compound; space group; method; result
NaTlZrSe₃; Cmcm; ML-HSE06, on the structure from r2SCAN; electronic contribution to the relative permittivity at the HSE06 level 8.4
KAgTiTe3; P-43m; ML-r2SCAN; ε∞ (r2SCAN) 9.1
AgGeIrO₆; C2/c; ML-r2SCAN+U and HSE06; high-frequency relative permittivity 9.5
Rb3TlS10; P212121; ML-r2SCAN; high-frequency relative permittivity 4.26
Cd₅N₂I₄; Cm; ML-r2SCAN; ε∞ (r2SCAN) 5.52
Bi₂S₃O₁₀(TeO₃)₂; C2/c; ML-r2SCAN; high-frequency relative permittivity 3.61
Li(S₂H₅O₂I)(IO₃); Cc; ML-r2SCAN; high-frequency relative permittivity 3.27
ZrGeTe3; Pnma; ML-r2SCAN and r2SCAN+rVV10; high-frequency relative permittivity 13.9
TaNbGe2Te2O12; P-1; ML-r2SCAN+U and HSE06; high-frequency relative permittivity 4.47
Mg₈Zn₃SnTe₁₂; P1; ML-r2SCAN; ε∞ (r2SCAN) 6.08
BaAg₂SiSeS₃; P1; ML-r2SCAN and r2SCAN+rVV10; high-frequency relative permittivity 5.88
Ta₃Au₉Se₄S₈; C2/c; ML-HSE06; high-frequency relative permittivity 6.81
Na(NH₃)Br; P2₁/m; ML-HSE06; high-frequency relative permittivity 2.44
ordered Cd₀.₈Zn₀.₂S; R3m; ML-HSE06; high-frequency relative permittivity 5.17
Zn₄FeSe₅; Cm; ML-r2SCAN and PBEsol+U; high-frequency relative permittivity 7.44
NaNd₂TaO₆; C2/c; ML-r2SCAN; ε∞ (r2SCAN) 3.92
BaZn2TeO5; Ia-3d; ML-HSE06; high-frequency relative permittivity 4.10
BaVO₂; P2₁/m; ML-HSE06; high-frequency relative permittivity 5.08
MgWO₄; C2; ML-r2SCANh; high-frequency relative permittivity 3.84
CuFe₂AlS₄; I4̄2m; ML-r2SCAN; ε∞ (r2SCAN) 7.38
Li₁₈Ca₃Te₁₃; Cmme; ML-r2SCAN; ε∞ (r2SCAN) 5.31
Sr2ScSn3IrO10; P21; ML-HSE06; high-frequency relative permittivity 4.48
FeAsP; P2₁2₁2₁; ML-HSE06; high-frequency relative permittivity 17.6
Cd4ZnSe5; R3m; ML-r2SCAN; ε∞ (r2SCAN) 6.54
Sr₂MnO₃Cl; P4/nmm; ML-HSE06; high-frequency relative permittivity 3.98
NaBaBP₂; Fmmm; ML-r2SCAN; ε∞ (r2SCAN) 6.11
Ba3FeS4Cl; I4/mcm; ML-r2SCAN and r2SCAN+rVV10; high-frequency relative permittivity 5.12
La₂HfO₅; Pnma; ML-r2SCAN and HSE06; high-frequency relative permittivity 3.86
Bi₃Se₄Cl; R3m; ML-r2SCAN; high-frequency relative permittivity 11.1
TlLa₂NiO₆; P2₁/c; ML-HSE06; high-frequency relative permittivity 6.06
anosovite-type Ta₃N₅; -; ML-r2SCAN; ε∞ (r2SCAN) 9.4
Ag2BeSiSe4; P-3m1; ML-r2SCAN; ε∞ (r2SCAN) 7.83